In place of calculations or measurements, all entries below give a machine-learned model's estimate of what the named method would yield. Some random noise has been added.

For reference, the estimated r2SCAN minimum segregation energy (interface minus semiconductor interior, at the most favourable site) for the Hf2Ga/SiGe(100) interface with a single Nb interstitial (remark: an idealized interface) is -2.8 eV.
In the estimated r2SCAN description of RhGa on Si(111) with Mg on the Si sublattice at the interface (remark: an idealized interface), the best-site segregation energy (interface minus semiconductor interior) is -3.1 eV.
[estimated r2SCAN] The segregation energy (best interface site versus semiconductor bulk, negative values favour pile-up) for an interstitial Hf atom at an interface site in the HfSi/SiGe(110) stack (remark: an idealized interface) is -3.11 eV.
The predicted segregation energy (best interface site versus semiconductor bulk, negative values favour pile-up) for the C_Si substitutional defect located at the Si(110)/IrSn2 (relaxed from COD 9009019) boundary (remark: an idealized interface), using estimated r2SCAN, is -1.2 eV.
The estimated r2SCAN number for the interface segregation energy (lowest-energy interface site minus semiconductor bulk site) of an interface between Ru and SiGe(110) containing a single Hf interstitial (remark: an idealized interface) is -3.9 eV.
The estimated r2SCAN result for the bulk-to-interface transfer energy (dopant energy at the best interface site minus that in the semiconductor) of B substituting for Si at an interface site in the TiAl (L10)/SiGe(110) stack (remark: an idealized interface) is -0.79 eV.
Going by estimated r2SCAN, the best-site segregation energy for one Cr atom in an interstitial position at the interface of NiSi2 on SiGe(110) (remark: an idealized interface) should be -2.6 eV.
System: Te on a host lattice site located at the Ge(100)/Re (hcp) boundary (remark: an idealized interface); functional: estimated r2SCAN; segregation energy (energy change on moving the dopant from inside the semiconductor to its most stable interface site): about -2.1 eV.
Note that the estimated r2SCAN interfacial segregation energy (energy at the preferred interface site, taking the semiconductor interior as zero) for interstitial Cl at the interface of GdSi2 (ThSi2 type) on Si(110) (remark: an idealized interface) is -6.9 eV.
Within estimated r2SCAN, the segregation energy (negative when the best interface site is more stable than a site inside the semiconductor) for a substitutional B atom at the boundary between Si(100) and a film of BaSi6 (remark: an idealized interface) comes to -0.2 eV.
Density functional theory with estimated r2SCAN puts the segregation energy (dopant energy at the best interface site minus that inside the semiconductor) for the C_Si substitutional defect at the Si(111) face beneath a layer of VIr3 (remark: an idealized interface) at -0.67 eV.
Method: estimated r2SCAN; property: segregation energy (negative when the best interface site is more stable than a site inside the semiconductor); structure: In on a host lattice site at the Si(100) face beneath a layer of a-Ga0.7La0.3O1.5 (remark: an idealized interface; a learned potential made the glass); value: 0.2 eV.
Method: estimated r2SCAN; property: dopant segregation energy; structure: an interface between NiGa and SiGe(100) containing a single S atom replacing Si (remark: an idealized interface); value: -1.5 eV.
The dopant segregation energy (best interface site relative to the semiconductor interior, negative if the interface is preferred) obtained with estimated r2SCAN for the a-La0.8Si0.2O1.6/Si(100) interface with an extra H atom between lattice sites (remark: an idealized interface; a learned potential made the glass) is -1.61 eV.
If you need the interface segregation energy for a single H interstitial at the boundary between SiGe(110) and a film of TiPt8 (remark: an idealized interface), estimated r2SCAN gives -0.8 eV.
For the C interstitial where Cr3Ga meets Si(111) (remark: an idealized interface), estimated r2SCAN gives the dopant segregation energy (positive if the dopant prefers the semiconductor interior to every interface site) as -2.2 eV.
